Predictions of a model fitted to DFT for real and hypothetical materials:

crystal; symmetry; case; method; remark; (0/-1) thermodynamic transition level above the valence band edge [eV]
titanite-type TaAlCaO5; -; Li_Ca center; ML-DD-RSH-CAM; further charges may be stable; 2.17
GaInPu2Se5; #36; Ga_Pu center; ML-r2SCAN+rVV10 with HSE06 band edges; further charges may be stable; 0.54
KGaCl4 (potassium tetrachlorogallate); #62; Vac_Cl center; ML-HSE06; further charges may be stable; 4.01
Li2AlSiBiO7; R3; Pm on Li's site; ML-r2SCAN with HSE06 band edges; "further charges may be stable; 4f levels left out"; 2.96
BaSb2B2O7; #155; K_Ba center; ML-r2SCAN with HSE06 band edges; further charges may be stable; 0.55
CdSnP2; I-42d; Li on Cd's site; ML-r2SCAN+rVV10 with HSE06 band edges; further charges may be stable; 0.01
Li2OHI; #62; Mn_Li center; ML-DD-RSH-CAM; further charges may be stable; 6.94
ZnP6; #14; Vac_P center; ML-r2SCAN+rVV10 with HSE06 band edges; further charges may be stable; 0.58
LuSb3O9; #63; Mg_Lu center; ML-r2SCAN with HSE06 band edges; further charges may be stable; 1.10
Ga2Cu2SeS3; #5; N_S center; ML-HSE06; further charges may be stable; 0.26
GeS2 (germanium disulfide); #122; Ir_S center; ML-HSE06; further charges may be stable; 2.01
Sr3IrC3N3; #176; Vac_C center; ML-r2SCAN with HSE06 band edges; further charges may be stable; 0.73